# ML estimates for possibly hypothetical materials

[ML-r2SCAN meta-GGA] ordered Cd0.5Mg0.5Br2(1 0 0) surface (I4_1cd): ionization energy = 7.2 eV
[ML-r²SCAN+rVV10] N2 Po1 Zr2 (P-3m1): estimated band gap = 0.0 eV